Properties predicted by machine learning for known or invented materials (not calculations):

| Crystal | Symmetry | Method | r2SCAN E_g w/ SOC [eV] |
|---|---|---|---|
| ZrMgO₃ | P1̄ | ML-r2SCAN + spin-orbit coupling | 4.71 |
| Na₄SiO₄ | P1̄ | ML-r2SCAN + spin-orbit coupling | 3.99 |
| LiSn₂GaSe₄ | I4̄ | ML-r2SCAN + spin-orbit coupling | 1.14 |
| Si₁₄H₁₄ClN₃O | P1̄ | ML-r2SCAN + spin-orbit coupling | 2.48 |
| Sr(XeF₂)₃(PF₆)₂ | C2/m | ML-r2SCAN + spin-orbit coupling | 3.55 |
| GeH₆P₂OS | P2₁/c | ML-r2SCAN + spin-orbit coupling | 3.63 |
| CaH₂ | Pnma | ML-r2SCAN + spin-orbit coupling | 3.52 |
| TlAg₂IrCl₆ | R3̄ | ML-r2SCAN + spin-orbit coupling | 2.02 |
| Rh₂Te₂OCl | Cm | ML-r2SCAN + spin-orbit coupling | 0.31 |
| Ac₃NbP₂N₈ | Pmna | ML-r2SCAN + spin-orbit coupling | 1.94 |
| Cs2KAsBr6 | Fm-3m | ML-r2SCAN + spin-orbit coupling | 2.97 |
| PtSeS | R3m | ML-r2SCAN + spin-orbit coupling | 0.65 |
| YHg4O(BO3)3 | Cm | ML-r2SCAN + spin-orbit coupling | 1.97 |
| MgAu2F8 | C2/m | ML-r2SCAN + spin-orbit coupling | 2.11 |
| C₉H₁₂N₄O | P2₁ | ML-r2SCAN + spin-orbit coupling | 3.82 |
| Ba2P4Te3O18 | C2/c | ML-r2SCAN + spin-orbit coupling | 4.21 |